# Properties predicted by machine learning for real and hypothetical materials

Formula	Symmetry	Functional	Bulk resistivity at room temperature [uOhm cm]
Sn₁₁Ca₃	Immm	ML-r2SCAN meta-GGA	47